Task: estimate the ML-r2SCAN+rVV10 result for a two-layer NaOH slab (remark: this method failed a lab check).
Answer: interlayer separation energy 0.379 J/m2

Task: estimate the ML-r2SCAN result for Mg$_4$Ta$_3$Zn$_{37}$Sn$_2$Pt in P$\bar{6}$2m.
Answer: predicted E$_{gap}$ 0.00 eV

Task: estimate the ML-HSE06 + spin-orbit coupling result for Zn$_{0.1875}$Cd$_{0.0625}$Mg$_{0.75}$Te/Hg$_{0.25}$Zn$_{0.0625}$Cd$_{0.6875}$Te, (001) orientation, at the in-plane lattice constant of In$_{0.125}$Ga$_{0.875}$Sb (remark: this method failed a lab check).
Answer: conduction-band offset (Hg$_{0.25}$Zn$_{0.0625}$Cd$_{0.6875}$Te minus Zn$_{0.1875}$Cd$_{0.0625}$Mg$_{0.75}$Te) -1.08 eV

Q: What does ML-r2SCAN give for La2Al2Pb3 in C2/m?
A: The formation enthalpy is -0.47 eV per atom.